Q: What does ML-DFT-r2SCAN give for Al10Ba2Ge10Sr3 (P2_1, No. 4)?
A: The intrinsic resistivity at 300 K is 116 μΩ·cm.

Task: estimate the ML-DFT-HSE06 result for Ba4Ca2MgS9Sr2 (P-6m2, No. 187).
Answer: estimated band gap 2.97 eV

Task: estimate the ML-DFT-r2SCAN result for Ba3CaAl8Cu20 (C2/m).
Answer: bulk modulus B0 77 GPa

Task: estimate the ML-r²SCAN+rVV10 result for P63/mmc NiSb(0001) on Fd-3m Ge(110) (remark: this method failed a lab check).
Answer: W_sep 2.69 J/m^2

Q: What does ML-DFT-r2SCAN give for GeHf2SiZn2 (C2/m, No. 12)?
A: The estimated band gap is 0.00 eV.

Task: estimate the ML-r²SCAN+rVV10 result for Ra14Se4Sn3Te8 (R3, No. 146).
Answer: modulus of rigidity 15.3 GPa

Task: estimate the ML-r²SCAN+rVV10 with HSE06 band edges result for a film of Ir(110) on LiBr(100) (remark: this method failed a lab check).
Answer: electron barrier height 3.05 eV

Task: estimate the ML-RPBE result for the (001) surface of Zn4Ta3Mo6Cs2C6 (C2/m).
Answer: H adsorption energy (RPBE) 0.01 eV

Q: What does ML-r²SCAN with HSE06's shift give for amorphous Ga0.57Al0.43Ox (remark: a learned potential made the glass; this method failed a lab check)?
A: The estimated Tauc-plot optical bandgap is 3.91 eV.

Q: What does ML-r²SCAN+rVV10 give for amorphous Ta0.75Pb0.25O2.12 (remark: a learned potential made the glass)?
A: The modulus of elasticity is 66 GPa.

Q: What does ML-r²SCAN+rVV10 give for amorphous Cu84Mo8Si4Lu4 oxide (remark: a learned potential made the glass)?
A: The volumetric mass density is 5.83 g/cm^3.

Q: What does ML-r²SCAN+rVV10 give for CsLi3S6Sn4 (P-1, No. 2)?
A: The average lattice thermal conductivity κL at 300 K without isotope scattering (Boltzmann transport equation, r2SCAN) is 0.91 W m⁻¹ K⁻¹.

Q: What does ML-RPBE give for Ge6Ir7La4(111) surface (Im-3m, No. 229)?
A: The *CH3 adsorption energy ΔE from RPBE is 0.57 eV.

Task: estimate the ML-r²SCANh result for O6SmTaTi (P3m1, No. 156).
Answer: ΔHf -3.47 eV/atom

Task: estimate the ML-DFT-r2SCAN result for crystalline Pd/a-HfO2 (remark: a learned potential made the glass; this method failed a lab check).
Answer: WF_eff 5.17 eV

Q: What does ML-DFT-r2SCAN give for HfIr3 on top of GaAs(100)?
A: The specific interface energy γi is 0.77 J/m^2.

Q: What does ML-r²SCAN+rVV10 with HSE06 band edges give for a Mo(100) contact to monolayer MoSSe (S side down) (remark: this method failed a lab check)?
A: The electron barrier height is 0.71 eV.

Q: What does ML-r²SCAN+rVV10 with HSE06 band edges give for the TmOI(001)/SnO2(110) heterojunction (remark: 4f levels left out)?
A: The valence band offset (TmOI relative to SnO2) is 2.25 eV.

Q: What does ML-DFT-r2SCAN give for the (011) surface of CuMgVO4 (Cmcm)?
A: The VBM depth below vacuum is 5.38 eV.

Q: What does ML-RPBE give for CdN4Ti6(131) surface (Cmcm, No. 63)?
A: The H adsorption energy (RPBE) is -0.98 eV.

Task: estimate the ML-r²SCAN+rVV10 with HSE06 band edges result for monolayer SnSe2 on Ag(110) (remark: this method failed a lab check).
Answer: electron barrier height 0.02 eV

Q: What does ML-r²SCAN+rVV10 with HSE06 band edges give for an As antisite on the N site in AsCa4NSe (I4mm, No. 107) (in the growth that favours it most) (remark: further charges may be stable)?
A: The formation energy with the Fermi level at midgap is 2.42 eV.

Task: estimate the ML-r²SCAN+rVV10 result for As2Cs2O4(11-1) surface (P2_1/c, No. 14).
Answer: VBM depth below vacuum 4.59 eV

Task: estimate the ML-DFT-r2SCAN result for a neutral O monovacancy in Gd2O15W4 (P-1, No. 2) (O-rich).
Answer: energy of formation 4.61 eV